| Formula | Space group | Functional | Result |
|---|---|---|---|
| Y2IrNi | P4/mmm | ML-r2SCAN | plasma energy ħω_p 5.3 eV |
| BaCuIn₂Sn | I4mm, no. 107 | ML-r2SCAN | plasma energy ħω_p 4.3 eV |
| Zr₃CH₃ | P1, no. 1 | ML-r2SCAN | plasma energy ħω_p 3.0 eV |
| CaCr₄Pt₂ | Pnma, no. 62 | ML-r2SCAN | plasma energy ħω_p 2.0 eV |
| IrMnSi | Pnma, no. 62 | an ML model of the bands' velocities (r2SCAN, with PBEsol's spin-orbit correction) | ħω_p (r²SCAN) 2.1 eV |
| Sc2Ni3Zn4 | R3m | ML-r2SCAN | plasma energy ħω_p 3.8 eV |
| As₄Ca₃Ga₂ | C2/m, no. 12 | ML-r2SCAN+rVV10 | plasma energy ħω_p 0.7 eV |
| FeIn3 | Cmcm | ML-r2SCAN | plasma energy ħω_p 2.8 eV |
| AgLa₆Pd | I4/mmm, no. 139 | ML-r2SCAN | plasma energy ħω_p 2.9 eV |
| HoP₂Ru₂ | I4/mmm, no. 139 | ML-r2SCAN | plasma energy ħω_p 4.4 eV |
| GdIn₅Ni | P4/mmm, no. 123 | ML-r2SCAN | plasma energy ħω_p 4.7 eV |
| Co₂PtV | Pmmn, no. 59 | ML-r2SCAN | plasma energy ħω_p 3.1 eV |
| Cd₃MgNb₆ScTi₃ | Pc, no. 7 | ML-r2SCAN | plasma energy ħω_p 2.8 eV |
| CaGdMg₂ | P4/mmm, no. 123 | ML-r2SCAN+rVV10 | plasma energy ħω_p 3.2 eV |
| KLiMnTe3 | P21/m | ML-r2SCAN+rVV10 | plasma energy ħω_p 1.7 eV |
| LaPdTl | P6̄2m, no. 189 | ML-r2SCAN | plasma energy ħω_p 3.1 eV |